Compound, Theory, Remark, Result
amorphous 83.7SiO2·16.3La2O3, ML-DFT-r2SCAN, a learned potential made the glass, estimated energy gap including band tails 4.53 eV
amorphous Sb13S6Se81, ML-r2SCAN+D3, a learned potential made the glass, estimated gap without tail states 1.29 eV
a-Si0.39Y0.39Ta0.22O1.775N0.093, ML-DFT-HSE06, a learned potential made the glass, estimated energy gap including band tails 4.75 eV
a-Ge13Te87, ML-r2SCAN+D3, a learned potential made the glass, estimated gap without tail states 0.90 eV
a-Ge6Si27As37S30, ML-r2SCAN+D3, a learned potential made the glass, estimated gap without tail states 1.77 eV
amorphous Si83Y17 oxide, ML-DFT-r2SCAN, a learned potential made the glass, estimated energy gap including band tails 4.86 eV
amorphous 88.9SiO2·7.8Sc2O3·3.3Al2O3, ML-DFT-HSE06, a learned potential made the glass, estimated energy gap including band tails 5.85 eV
a-Ta0.44Si0.34Sr0.18Sc0.04O1.01N0.673, ML-DFT-HSE06, a learned potential made the glass, estimated energy gap including band tails 3.46 eV